Q: What does ML-HSE06 hybrid DFT give for a (20-21)-oriented surface of Ba2Zn2As2O [P63/mmc, no. 194] (from the bulk band edges)?
A: The VBM depth below vacuum is 3.62 eV.

Task: estimate the ML-HSE06 hybrid DFT result for a (11-3)-oriented surface of Pb2(PO4)I [P21/c, no. 14] (from the bulk band edges).
Answer: VBM depth below vacuum 6.79 eV

Q: What does ML-r²SCAN+rVV10 give for a (0001)-oriented surface of Y7Ag7Bi2Te3Se7S7 [R-3m, no. 166] (from the bulk band edges)?
A: The VBM depth below vacuum is 5.19 eV.

Task: estimate the ML-r²SCAN+U result for a (10-1)-oriented surface of MnV2O6 [C2/m, no. 12] (from the bulk band edges).
Answer: VBM depth below vacuum 6.28 eV

Task: estimate the ML-r2SCAN meta-GGA result for a (210)-oriented surface of RbAs4F13 [I-4, no. 82] (from the bulk band edges).
Answer: VBM depth below vacuum 8.09 eV

Q: What does ML-HSE06 hybrid DFT give for a (111)-oriented surface of Ba2InIrO6 [P-1, no. 2] (from the bulk band edges)?
A: The VBM depth below vacuum is 4.88 eV.

Task: estimate the ML-HSE06 hybrid DFT result for a (101)-oriented surface of SrLa3VO8 [Cmcm, no. 63] (from the bulk band edges).
Answer: VBM depth below vacuum 6.35 eV

Q: What does ML-r2SCAN meta-GGA give for a (001)-oriented surface of Ba2BIrO6 [C2/m, no. 12] (from the bulk band edges)?
A: The VBM depth below vacuum is 3.56 eV.